Compound, Space group, Method, Result
RbCuGa2Te2Se2, C2, ML-r2SCAN+rVV10 shifted to the HSE06 gap, efficiency of an ideal solar cell 0.5 μm thick by direct absorption 21 %
Sr2Pd6AgP, R-3m, ML-r2SCAN meta-GGA, resistivity times mean free path along best axis 36 ×10⁻¹⁶ Ω m²
C10H10At2CdN2S2, Fdd2, ML-HSE06 hybrid DFT, estimated least direct gap 3.1 eV
Rb3La3HfS8, R-3m, ML-r2SCAN+rVV10 shifted to the HSE06 gap, Abbe number 13